Machine-learning estimates, not calculations

According to estimated HSE06, the first-neighbour pair formed by substitutional Re on the Hf site and Y on the Zr sublattice in Hf0.5Zr0.5O2 in hafnia's polar orthorhombic form, with Hf and Zr in alternate (001) planes has a binding energy (attraction positive) for Re_Hf(+3) + Y_Zr(-1) → Re_Hf–Y_Zr(+2) of 0.58 eV. According to ML-predicted HSE06, Li at a Ca site paired with a vacancy on the F site in CaF2 [Fm-3m] has a binding energy of the -2 complex of -0.67 eV. According to estimated r2SCAN, Cu migration by the interstitial mechanism in SnO2 [P42/mnm] (rutile, charge +3) has a migration barrier of 0.49 eV. According to surrogate r2SCAN, Ga migration by the vacancy mechanism in Ge [Fd-3m] (diamond-cubic, on Ge's site, paired with a vacancy of Ge, charge -1) has a rate-limiting migration barrier of 0.86 eV. At the ML-HSE06 level, Ga on N's site next to interstitial Fe in sinoite (Si2N2O) (remark: shallow levels aren't counted) shows a ε(-1/-2) referenced to the valence band edge of 5.5 eV. According to ML-estimated HSE06, magnesium replacing a silicon atom next to oxygen substituting for silicon in hafnon, HfSiO4 (remark: shallow levels aren't counted) has a transition level for -4/-6 relative to the VBM of 6.26 eV. At the surrogate HSE06 level, Li on Al's site next to N on O's site in α-Al2O3 shows a complex binding energy for total charge +4 of 3.84 eV. At the estimated HSE06 level, Nb replacing a W atom beside Ba at a W site in 2H-WSe2 [P63/mmc] (remark: shallow levels aren't counted) shows a position of the -1/-2 level above the VBM of 1 eV. At the ML-predicted HSE06 level, migration of interstitial N in HfO2 [Pca21] (polar orthorhombic, charge +3) shows a migration barrier of 1 eV. According to ML-predicted HSE06, a single Te atom replacing O as a nearest neighbour of the As_O substitutional defect in litharge-type SnO (remark: shallow levels aren't counted) has a ε(+1/0) referenced to the valence band edge of 0.21 eV. At the estimated HSE06 level, a single C atom replacing O paired with the Zr vacancy at nearest-neighbour distance in m-ZrO2 shows a binding energy in the neutral charge state of 9.08 eV. At the ML-HSE06 level, a vacant S site paired with an extra, interstitial Li atom in 2H-MoS2 [P63/mmc] shows a binding energy of the -1 complex of 1.3 eV. According to estimated HSE06, Al on In's site next to interstitial Fe in bixbyite In2O3 [Ia-3] has a binding energy (positive if they attract) (Al_In(0) + Fe_i(+3) → Al_In–Fe_i(+3)) of 0.6 eV. At the surrogate r2SCAN level, interstitially diffusing S in charge state 0 in Y2O3 (bixbyite) shows an activation energy for migration of 1.31 eV. At the ML-estimated HSE06 level, a single Si atom replacing O immediately neighbouring one F atom in an interstitial position in InGaZnO4 [P2/m] (an ordered alloy) (remark: shallow levels aren't counted) shows a ε(+1/0) measured down from the conduction band edge of 0.63 eV. At the ML-estimated HSE06 level, a complex of Y at a Ga site and interstitial Ga in monoclinic Ga2O3 shows an equilibrium binding energy at the conduction band's bottom of 0.23 eV.